Estimates, from a fitted model

# ML-estimated thermal conductivity κ [W m⁻¹ K⁻¹]; ML-estimated highest phonon frequency [cm⁻¹]; ML-estimated enthalpy of formation [eV per atom]
Cs2Ag18GeTe12, 0.201 200 -0.26
Co₂P₃, 10.2 460 -0.49
KPb₂Br₅, 0.394 150 -1.23
YTeBr₇, 0.56 240 -1.16
In₀.₂₄B₀.₇₆N, 13.2 1300 -0.77
CdBi, 10.2 110 0.01
Cd₅Ga₂Te₈, 1.74 190 -0.47
KGd(TeO₄)₂ (C2/c, #15), 2.73 800 -1.93
NdRhS₃, 2.48 360 -1.44
SiWO₅, 5.1 1200 -2.53
CaO₃, 2.62 990 -1.69
B0.4Fe0.6F3, 3.34 1000 -2.71
Gd₃Co₅O₁₂, 5.7 710 -2.31
BaIn₄Se₇, 0.56 240 -0.95
Li3SnP7, 2.93 510 -0.41
Ba₅Cu₂Sb₆, 1.07 170 -0.92
Ba₂Gd₆Mg₃Ge₇, 1.51 250 -0.79
Mg(ZnP)₂, 3.58 320 -0.55
Sc₅I₈ (C2/m, #12), 1.07 250 -1.31
MgAsSnSb, 3.30 290 -0.29
Ca4YLa3O10, 1.49 630 -3.55
Sr₀.₈₅Ca₀.₁₅F₂, 3.65 350 -4.22
Sm₃BeSe₃F₅, 1.79 620 -3.22
HgPF₇, 1.10 940 -2.37
Cs₂SnS₃, 0.76 380 -1.16
TlAg₄Se₃, 0.455 180 -0.16
Sr4Ta2O9, 2.30 810 -3.29
Sn₂PNO₄ (Ama2, #40), 3.18 1200 -1.65
Cd₀.₉Hg₀.₁Te, 1.60 160 -0.47
Mg₂NBr, 4.70 500 -1.28
Be3Zr2S7, 2.55 580 -1.47
Ga₄Zr₁₁(SbI₄)₄, 1.10 260 -1.01